# ML estimates for materials that may not exist (not first-principles results)

[ML-DFT-r2SCAN] YGa₅Ru₆WAu₃ in R3̄: ΔE_f = -0.28 eV per atom
[ML-DFT-r2SCAN] Fe₅Co₂Ni₉Ag₂ in I4/mcm: ΔE_f = 0.01 eV per atom
[ML-DFT-PBEsol] IrNi in Pmma: ΔE_f = 0.03 eV per atom
[ML-r2SCAN+rVV10] TiTe₂ in P6₃mc: ΔE_f = -0.79 eV per atom